Calculated results with some random noise added

Compound & System & Functional & Binding energy (positive if they attract) (F_O(+1) + N_O(0) → F_O–N_O(+1)) [eV] \\
\hline
polar orthorhombic HfO2 & nearest-neighbour configuration of a single N atom replacing O and substitutional F on the O site & approximate HSE06 & -0.2 \\